Machine-learning estimates, not calculations

Cmcm ZrSi2(010) on I41/a AgTcO4(001) was studied in ML-r2SCAN+rVV10 (remark: this method failed a lab check: work of separation), where its work of separation (WoS) equals 2.9 J/m^2. R-3m La2GeI2(0001) on P-3m1 CaZn2P2(10-11) was studied in ML-r2SCAN+rVV10, where its work of separation (WoS) equals 0.27 J/m^2. nickel monoaluminide (110) bonded to WC-terminated ditungsten carbide (110) (ζ-Fe2N structure) was studied in ML-r2SCAN+rVV10 (remark: this method has passed no lab check, and failed one on pairs that react), where its interfacial cleavage energy equals 3.3 J/m^2. P-3m1 SrZn2P2(10-11) on F-43m CdTe(110) was studied in ML-r2SCAN+rVV10, where its work of separation (WoS) equals 0.32 J/m^2. Within ML-r2SCAN+rVV10, a film of orthorhombic TaNi3 (010) on hexagonal rhodium monotelluride (10-10) is found to have a work of separation (WoS) of 3.01 J/m^2. P6/mmm TiB2(10-11) on I4/mmm MoSi2(101) was studied in ML-r2SCAN+rVV10, where its work of separation (WoS) equals 3.17 J/m^2. a film of tetragonal copper aluminum disulfide (110) on rhombohedral manganese titanate (10-14) was studied in ML-r2SCAN+rVV10, where its work of separation (WoS) equals 1.23 J/m^2. a film of tetragonal yttrium tetraboride (100) on cubic lithium selenide (111) was studied in ML-r2SCAN+rVV10 (remark: this method failed a lab check: work of separation), where its work of separation (WoS) equals 1.09 J/m^2. a film of cubic zirconium dodecaboride (110) on cubic trichromium silicide (110) was studied in ML-r2SCAN+rVV10, where its work of separation (WoS) equals 6.01 J/m^2. a film of tetragonal Hf3Ge (100) on cubic NbIr3 (100) was studied in ML-r2SCAN+rVV10, where its work of separation (WoS) equals 5.45 J/m^2. Within ML-r2SCAN+rVV10, P63/mmc RhTe(10-11) on P63/mcm Sc5Si3(0001) is found to have a work of separation (WoS) of 3.18 J/m^2. a film of tetragonal titanium aluminide (101) on cubic hafnium carbide (100) was studied in ML-r2SCAN+rVV10, where its work of separation (WoS) equals 2.49 J/m^2. a film of cubic YRh2 (110) on monoclinic strontium dialuminate (001) was studied in ML-r2SCAN+rVV10 (remark: this method failed a lab check: work of separation), where its work of separation (WoS) equals 1.91 J/m^2. a film of cubic yttrium monoselenide (100) on cubic potassium fluoride (100) was studied in ML-r2SCAN+rVV10 (remark: this method failed a lab check: work of separation), where its work of separation (WoS) equals 0.42 J/m^2. a film of orthorhombic tungsten diphosphide (010) on rhombohedral nickel carbide (01-12) was studied in ML-r2SCAN+rVV10, where its work of separation (WoS) equals 3.23 J/m^2. Within ML-r2SCAN+rVV10, a film of tetragonal molybdenum disilicide (001) on cubic mercury polonide (110) is found to have a work of separation (WoS) of 1.54 J/m^2.